Estimates for ideal, clean interfaces

With surrogate r2SCAN+rVV10, we obtain for hexagonal Sr(10-10) deposited on orthorhombic NiSi(001) an ideal work of separation (W_sep) of 2.07 J/m2.
Calculations on cubic HfW2(100) deposited on orthorhombic IrSi(011) with surrogate r2SCAN+rVV10 yield an ideal work of separation (W_sep) of 4.79 J/m2.
With surrogate r2SCAN+rVV10, we obtain for tetragonal TiAlN2(001) [rock salt (100)] deposited on Pu2C3-type Y2C3(100) an ideal work of separation (W_sep) of 1.9 J/m2.
With surrogate r2SCAN+rVV10, we obtain for cubic LaZn(110) deposited on cubic YbHg(100) an ideal work of separation (W_sep) of 2.02 J/m2.